Values estimated by a neural network (not calculations):

crystal  symmetry  case  theory  remark  transition level above valence band (+1/0) [eV]
SiC  #186  Nb(Si) center  ML-r²SCAN with HSE06 band edges  further charges may be stable  1.95
InRbK3B3S8  #2  H(S) center  ML-r²SCAN with HSE06 band edges  further charges may be stable  1.96
ZnMg31O32  #123  V(O) center  ML-hybrid DFT (HSE06)  further charges may be stable  3.30
Mg2(GaO3)F  C2/m  F vacancy  ML-hybrid DFT (HSE06)  further charges may be stable  4.03